ML-r2SCAN with spin–orbit coupling gives C15H6PdN7S in No. 2 a spin-orbit-induced spin splitting in the valence band of 0.0 meV.